Estimated by a model fitted to DFT

Formula & Symmetry & System & Functional & Pair binding energy for Fermi level at the host's own trapped hole's level (isolated defects minus complex) [eV] \\
\hline
β-Ga2O3 & C2/m & C on Ga's site next to In on Ga's site & ML-predicted DFT-HSE06 & 0.21 \\